1L SnS contacted by NiTe$_{2}$ by ML-r2SCAN+rVV10 with HSE06 band edges (remark: this method failed a lab check) → electron barrier 1.24 eV